Learned estimates of DFT results for known or invented materials.

| Compound | Symmetry | Method | Incompressibility [GPa] |
|---|---|---|---|
| Zn4HgTe5 | P3m1 | ML-r2SCAN+rVV10 | 49.7 |
| CaSnTe$_{2}$ | P4/nmm, no. 129 | ML-r2SCAN+rVV10 | 43.3 |
| Si$_{2}$Hg$_{6}$Ge$_{3}$Se$_{13}$S$_{3}$ | Cmce, no. 64 | ML-r²SCAN | 27.4 |
| AgCuIn$_{2}$Te$_{4}$ | I-42m, no. 121 | ML-r2SCAN+rVV10 | 48.4 |
| CaPd2Au3 | P6/mmm | ML-r²SCAN | 120 |
| Y$_{3}$Mg$_{3}$V$_{4}$Ir$_{10}$Pt$_{5}$ | Pnma, no. 62 | ML-r²SCAN | 204 |
| Zr$_{2}$NiSi$_{4}$GaTe | P4mm, no. 99 | ML-r²SCAN | 101 |
| Ca$_{4}$SnGe$_{2}$As$_{6}$ | R3m, no. 160 | ML-r²SCAN | 50.8 |